Estimated by a model fitted to DFT

[ML-HSE06 hybrid DFT] 4H-SiC (P63mc), Mg on Si's site next to interstitial N (remark: shallow levels aren't counted): charge-state transition level (−1/−2) referenced to the VBM = 2.43 eV
[ML-estimated HSE06 hybrid DFT] sapphire (alumina), complex formed by substitutional Li on the Al site and substitutional C on the Al site (remark: shallow levels aren't counted): charge-state transition level (−3/−5) referenced to the VBM = 6.78 eV
[ML-HSE06 hybrid DFT] diamond cubic silicon (#227), complex formed by a Co interstitial and a substitutional Ag dopant (remark: shallow levels aren't counted): charge-state transition level (0/−1) referenced to the VBM = 0.8 eV
[surrogate HSE06 hybrid DFT] monoclinic gallium oxide, complex formed by substitutional Zn on the Ga site and substitutional Te on the O site (remark: shallow levels aren't counted): charge-state transition level (+3/+1) referenced to the VBM = 1.36 eV
[ML-HSE06 hybrid DFT] monoclinic hafnium oxide (#14), complex formed by a Co interstitial and substitutional Sc on the Hf site (remark: shallow levels aren't counted): charge-state transition level (−1/−2) referenced to the VBM = 5.3 eV
[estimated HSE06 hybrid DFT] α-quartz silica, complex formed by a Na interstitial and substitutional Cu on the Si site (remark: shallow levels aren't counted): charge-state transition level (0/−1) referenced to the VBM = 2.34 eV
[estimated HSE06 hybrid DFT] beta-silicon nitride, complex formed by a Na interstitial and a Si antisite on the N site (remark: shallow levels aren't counted): charge-state transition level (+2/0) referenced to the VBM = 2.45 eV
[estimated HSE06 hybrid DFT] α-quartz GeO2 (P3121), Be on Ge's site next to Ge on O's site (remark: shallow levels aren't counted): charge-state transition level (+3/+2) referenced to the VBM = 1.18 eV